# Surrogate-model predictions for real and hypothetical materials

| crystal | symmetry | functional | double refraction at long wavelengths |
|---|---|---|---|
| ClLaTe | #36 | ML-r2SCAN+rVV10 shifted to the HSE06 gap | 0.146 |
| Br₆GdLa | #156 | ML-r2SCAN shifted to the HSE06 gap | 0.035 |
| H₁₂S₃Sn₁₀ | #12 | ML-r2SCAN+rVV10 shifted to the HSE06 gap | 0.31 |
| Br₈Fe₂FrK | #2 | ML-r2SCAN+U+rVV10 shifted to the HSE06 gap | 0.0237 |
| PrB3O6 | C2/c | ML-r2SCAN shifted to the HSE06 gap | 0.067 |
| K2FeCl3 | Pnnm | ML-r2SCAN shifted to the HSE06 gap with spin–orbit coupling | 0.047 |
| Br₂FGe₇H₅I₂O₃ | #2 | ML-r2SCAN+rVV10 shifted to the HSE06 gap | 0.204 |
| C₂EuNa₂O₆ | #166 | ML-r2SCAN shifted to the HSE06 gap | 0.158 |
| BNaSe₄Sn | #82 | ML-r2SCAN+rVV10 shifted to the HSE06 gap | 0.147 |
| Cs2InNbSe4 | Fddd | ML-r2SCAN+rVV10 shifted to the HSE06 gap | 0.184 |
| HfMnMoO₆ | #102 | ML-r2SCAN+U shifted to the HSE06 gap | 0.091 |
| KRb2PS4 | I-42m | ML-r2SCAN shifted to the HSE06 gap | 0.0115 |
| B₂O₆Rb₃Sc | #14 | ML-r2SCAN shifted to the HSE06 gap | 0.043 |
| LiC3O2N4H3 | P-1 | ML-r2SCAN+rVV10 shifted to the HSE06 gap | 0.39 |
| NaH4I3 | P-31m | ML-r2SCAN+rVV10 shifted to the HSE06 gap | 0.250 |
| C₁₄H₁₄MoN₂O₄ | #2 | ML-r2SCAN+rVV10 shifted to the HSE06 gap | 0.35 |
| La₃Li₂Mo₃N₁₃Nb₂ | #51 | ML-r2SCAN shifted to the HSE06 gap | 0.186 |
| BrO₄SmW | #3 | ML-r2SCAN shifted to the HSE06 gap | 0.100 |
| C21H30AuF6Sb | R3 | ML-r2SCAN+rVV10 shifted to the HSE06 gap | 0.050 |
| BaCaCd₄S₃Te₃ | #19 | ML-r2SCAN shifted to the HSE06 gap | 0.053 |
| CsMoHg2O7 | P21/c | ML-r2SCAN+U shifted to the HSE06 gap | 0.164 |
| Cl₁₂LaRbReTc | #29 | ML-r2SCAN+rVV10 shifted to the HSE06 gap | 0.087 |
| BaCuO3 | P21/c | ML-r2SCAN shifted to the HSE06 gap | 0.45 |
| barium titanium sulfide (BaTiS₃) | #62 | ML-r2SCAN+rVV10 shifted to the HSE06 gap | 0.30 |
| CCsO₄Sc | #189 | ML-r2SCAN+rVV10 shifted to the HSE06 gap | 0.095 |
| Cs₂O₆Se₂Sr | #166 | ML-r2SCAN shifted to the HSE06 gap | 0.110 |
| SrNa2TiF8 | P2/m | ML-r2SCAN+U+rVV10 shifted to the HSE06 gap | 0.040 |
| niobium dioxyfluoride (NbO₂F) | #38 | ML-r2SCAN shifted to the HSE06 gap | 0.34 |
| C₈H₂₂I₆N₂Sn₂ | #1 | ML-r2SCAN+rVV10 shifted to the HSE06 gap | 0.137 |
| PdS₄Sc₂ | #8 | ML-r2SCAN shifted to the HSE06 gap | 0.36 |
| Br₇Cs₄IK₂Tl₂ | #2 | ML-r2SCAN shifted to the HSE06 gap with spin–orbit coupling | 0.0140 |
| F₆Mn₂Zn | #136 | ML-r2SCAN+U shifted to the HSE06 gap | 0.0171 |